Estimates, from a fitted model

Each compound, then its ML-estimated highest optical phonon frequency [cm^-1]
NaTa(SiO3)2, 1084
rubidium titanium cobalt oxide Rb1.66Ti3.56Co4.44O16, 856
intermetallic Zr2Ho (space group I4/mmm), 171
As4Cr2O13, 920
YbGe2Rh2, 289
Rb2TeS4, 410
cesium rhenium hydride Cs2ReH6, 1825
NaVOF4, 976
SrKI6Au, 177
NaLaTe2, 149
Cs4Al3GeCl15, 466
AgNO, 1521
Ta2Fe10W3O21, 790
Sc3B4Cl3O9, 1443
H4BrClO4, 3065
ErHW2O8, 1449
HfTe2Br12, 257
RbFe(SO4)2 (space group C2/m), 1261
aluminum rhenium silver fluoride Al2Re3Ag6F24, 707
HfSn0.5Ge0.5Te4, 218
calcium magnesium molybdenum selenide Ca2MgMoSe6, 348
Zr1.0104Hf0.0087Ce0.001Si0.9709P0.0073O4, 1006